Estimates for ideal, clean interfaces

[estimated r2SCAN+rVV10] CoB(001) deposited on PrB6(111): work of separation = 3.27 J/m²
[estimated r2SCAN+rVV10] Pm-3m SrTl(110) on R-3m La2GeI2(0001) (remark: this method failed a lab check: work of separation): work of separation = 0.49 J/m²